Surrogate-model predictions

compound  functional  remark  work of separation [J/m²]
tetragonal AlGaAs2(112) [zincblende (110)] with a cubic NaBr(110) overlayer  estimated r2SCAN+rVV10  -  0.66
rhombohedral CuRhO2(10-14) with a hexagonal TaSi2(10-10) overlayer  estimated r2SCAN+rVV10  this method failed a lab check: work of separation  3.59